A fitted model's guesses for materials that may not exist:

formula & theory & free energy of grain boundary segregation [eV] \\
\hline
Rh-doped Pd at 550 K & ML-DFT-r2SCAN & -0.11 \\
Ba in Ag at 850 K & ML-DFT-r2SCAN & -1.30 \\
Sn-doped Al at 900 K & ML-DFT-r2SCAN & -0.64 \\
Au-doped Ru at 600 K & ML-DFT-r2SCAN & -0.70 \\
Li-doped Al at 800 K & ML-DFT-r2SCAN & -0.21 \\
Cr-doped Cu at 450 K & ML-DFT-r2SCAN & -0.31 \\
Bi-doped Rh at 600 K & ML-DFT-r2SCAN & -0.94 \\
Mn in Ti at 750 K & ML-DFT-r2SCAN & -0.17 \\
Sr-doped Rh at 800 K & ML-DFT-r2SCAN & -1.81 \\
Te-doped Cu at 700 K & ML-DFT-r2SCAN & -0.93 \\
Ga-doped W at 750 K & ML-DFT-r2SCAN & -0.99 \\
Br in Ti at 600 K & ML-DFT-r2SCAN & -0.54 \\